These calculated values have been blurred a little, so none is exact.

Question: For the P2$_1$/c HfO$_2$(10$\bar{1}$)/P4/nmm Ba$_2$OTe(001) heterojunction, what is the barrier height for holes going from HfO$_2$ to Ba$_2$OTe in approximate r²SCAN+rVV10 with HSE06 band edges? Answer: about -3.3 eV.
For the P4/nmm SrHBr(001)/P4/nmm NaMgAs(001) heterojunction, the approximate r²SCAN+rVV10 with HSE06 band edges barrier height for holes going from SrHBr to NaMgAs is about -2.64 eV.
In this work, the barrier height for holes going from AlGaN$_2$ to CdCN$_2$ for the Pmc2$_1$ AlGaN$_2$(100) [wurtzite (11-20)]/R$\bar{3}$m CdCN$_2$(01$\bar{1}$2) heterojunction at the approximate r²SCAN+rVV10 with HSE06 band edges level is about -0.2 eV.
Entry for the Fm$\bar{3}$m LuN(100)/Fd$\bar{3}$m C(100) heterojunction: approximate r²SCAN+rVV10 with HSE06 band edges barrier height for holes going from LuN to C = 0.00 eV.
We report the approximate r²SCAN+rVV10 with HSE06 band edges barrier height for holes going from SnO to CaWO$_4$ for P4/nmm SnO(001) on I41/a CaWO4(001) as 3.90 eV.
With the approximate r²SCAN+rVV10 with HSE06 band edges functional, the barrier height for holes going from LaAlO$_3$ to ZnS for the Pm$\bar{3}$m LaAlO$_3$(110)/F$\bar{4}$3m ZnS(110) heterojunction works out to -2.5 eV.
For Pnma Sr2Sn(100) on R-3m Sr3P2O8(01-15), approximate r²SCAN+rVV10 with HSE06 band edges gives the barrier height for holes going from Sr$_2$Sn to Sr$_3$P$_2$O$_8$ as about 4.87 eV.
The entry for the F$\bar{4}$3m SiC(110)/Fd$\bar{3}$m CoCr$_2$O$_4$(110) heterojunction records the approximate r²SCAN+rVV10 with HSE06 band edges barrier height for holes going from SiC to CoCr$_2$O$_4$ as 1.7 eV.
